Rough figures, taken from calculations and perturbed at random.

Within the approximate r²SCAN+rVV10 with HSE06 band edges approximation, the valence band offset of Al4CO4 with respect to MoS2 for the Al4CO4 (010)/hexagonal MoS2 (0001) heterojunction takes the value about -2.60 eV.
The value we adopt for the approximate r2SCAN meta-GGA interface segregation energy with respect to a bulk-like site in Si0.5Ge0.5 of Be in place of Ge or Si at the interface of Si0.5Ge0.5 on Ge(001) (0.78×10¹⁴ per cm²) (remark: the alloy is an ordered stand-in) is -0.35 eV.
In the case of Mg on Hf's site next to Mg on Hf's site in HfZrO4 (Pc, an ordered alloy) (remark: the host may rearrange around Mg_Hf–Mg_Hf(0); the host may rearrange around Mg_Hf(0)), the binding energy E_b (Mg(Hf) (q = 0) + Mg(Hf) (q = 0) ⇌ (Mg(Hf)–Mg(Hf)) (q = 0), isolated defects minus complex) from approximate HSE06 hybrid DFT is about 2.0 eV.
For reference, the approximate r2SCAN meta-GGA upper bound on the 3D migration barrier for B diffusing interstitially in rhombohedral yttrium oxide fluoride (R-3m, #166, 3+ charge state) (remark: In r2SCAN a form with the displaced host atom further from the guest, or the host further rearranged, lies up to 0.2 eV below the lowest compact form; In r2SCAN the search met a form with two or more host atoms on other elements' sites, 1.2 eV under the path's top) is about 3.50 eV.
Result for a complex of W-site Mo and a S vacancy (MoW–VS) in 2H-tungsten(IV) sulfide (P6_3/mmc, #194), approximate r2SCAN meta-GGA level, (0/-) CTL above the VBM: 0.77 eV.
For the (2-/5-) CTL above the VBM of F on O's site next to W on Hf's site in HfZrO4 (Pc, an ordered alloy) (remark: some electrons of F_O–W_Hf(-2) may be the host's own; some electrons of F_O–W_Hf(-5) may be the host's own; F_O–W_Hf(-5) may not be converged), approximate PBE0 yields 5.72 eV.
Question: For the junction between In0.1875Ga0.8125P0.5625Sb0.4375 and InP grown on InP(001), what is the conduction band offset of InP with respect to In0.1875Ga0.8125P0.5625Sb0.4375 in approximate HSE06 with spin–orbit coupling? Answer: about -0.23 eV.
Based on approximate r2SCAN meta-GGA, the activation energy for diffusion for diffusion of the Mo(Ag)-V(Ag) complex in fcc metallic silver (Fm-3m, #225) is estimated at about 1.8 eV.
